Estimates from a network trained on simulations for real and hypothetical materials (not first-principles results)

[ML-r²SCAN+rVV10] R-3m TlBiTe2(10-14) on I4/mmm Sr2TiO4(110) (remark: this method failed a lab check): ideal work of separation (W_sep) = 0.56 J m-2
[ML-r²SCAN+rVV10] monoclinic Ca3V2O8(100) on top of SiC(110) (F-43m) (remark: this method failed a lab check): ideal work of separation (W_sep) = 1.82 J m-2